| formula | symmetry | theory | remark | highest zone-center phonon frequency [cm-1] |
|---|---|---|---|---|
| monoclinic CrLiKO4 | Cc | ML-DFT (r2SCAN) | without LO-TO splitting | 976 |
| BaMn2Sn2 | I4/mmm | ML-DFT (r2SCAN) | without LO-TO splitting | 192 |
| trigonal ordered K0.5Li0.5CrO2 | P-3m1 | ML-DFT (r2SCAN) | without LO-TO splitting | 640 |
| monoclinic Ga8Mg3Ca21O4 | P2_1/c | ML-DFT (r2SCAN) | without LO-TO splitting | 389 |
| tetragonal LiAl2O6H6F | I-4 | ML-r2SCAN+rVV10 | without LO-TO splitting | 3693 |
| tetragonal HoNaRb2F6 | I4/m | ML-DFT (r2SCAN) | without LO-TO splitting | 487 |
| SrMgFeNi2F10 | C2/c | ML-r2SCAN+U | without LO-TO splitting | 531 |
| monoclinic ZrCrKS4 | P2/m | ML-r2SCAN+rVV10 | without LO-TO splitting | 355 |
| monoclinic Ga2Gd4S9 | P2_1/c | ML-DFT (r2SCAN) | without LO-TO splitting | 405 |
| trigonal V2HfBaO8 | P-3m1 | ML-DFT (r2SCAN) | without LO-TO splitting | 991 |
| triclinic Sr3Mg6Zn3Si4Sn2 | P1 | ML-DFT (r2SCAN) | without LO-TO splitting | 328 |
| SrGa2Fe2Sn2HgO12 | Fdd2 | ML-r2SCAN+U | without LO-TO splitting | 737 |
| tetragonal In5IrLa | P4/mmm | ML-DFT (r2SCAN) | without LO-TO splitting | 174 |
| orthorhombic TiYAsO2 | Cmcm | ML-DFT (r2SCAN) | without LO-TO splitting | 623 |
| monoclinic BiCoAs | P2_1/c | ML-r2SCAN+rVV10 | without LO-TO splitting | 287 |
| tetragonal Al2K3Ge2B3S15 | I4/mmm | ML-HSEsol | without LO-TO splitting | 852 |
| Cd6MgO8 | Fm-3m | ML-DFT (r2SCAN) | without LO-TO splitting | 507 |
| C16H11MnN4O3 | P-1 | ML-r2SCAN+rVV10 | without LO-TO splitting | 3250 |
| orthorhombic Rb2TeSe2 | Cmc2_1 | ML-r2SCAN+rVV10 | without LO-TO splitting | 208 |
| Th7Hf3O20 | P1 | ML-r2SCANh | without LO-TO splitting | 691 |
| triclinic C14H12Fe3N2O12 | P-1 | ML-r2SCAN+rVV10 | without LO-TO splitting | 3581 |
| triclinic Pb4CoMo2O14H6 | P-1 | ML-DFT (r2SCAN) | without LO-TO splitting | 3726 |
| K2Na2BSe4 | C2/m | ML-DFT (r2SCAN) | without LO-TO splitting | 760 |
| CaV2(PO4)3 | C2 | ML-r2SCAN+U | without LO-TO splitting | 1180 |